Surrogate-model predictions

| crystal | symmetry | case | method | result |
|---|---|---|---|---|
| α-Al2O3 | - | Ta on the Al sublattice as a nearest neighbour of one Cl atom in place of a host O atom | surrogate HSE06 | binding energy (positive if they attract) (Cl_O(+1) + Ta_Al(-3) → Cl_O–Ta_Al(-2)) 2.26 eV |
| α-quartz SiO2 | - | Y on the Si site beside Te substituting for O | ML-predicted HSE06 | neutral-state association energy 2.93 eV |
| diamond cubic Si | Fd-3m | hydrogen interstitial beside zirconium in place of one silicon atom | ML-predicted HSE06 | binding energy in the neutral charge state 0.38 eV |
| ferroelectric orthorhombic HfO2 | - | complex of an interstitial Li atom and an extra H atom between lattice sites at nearest-neighbour separation | ML-predicted HSE06 | energy lowering upon pairing, H_i(-1) + Li_i(-1) → H_i–Li_i(-2) 0.36 eV |